Machine-learning estimates, not calculations

Calculations on a CuAl(001)/Rh(100) stack with surrogate r²SCAN+rVV10 yield an interface separation energy of 4.71 J/m2. With surrogate r²SCAN+rVV10, we obtain for a Li(110)/Cr2O3(0001) stack (remark: this method failed a lab check: work of separation) an interface separation energy of 3.49 J/m2.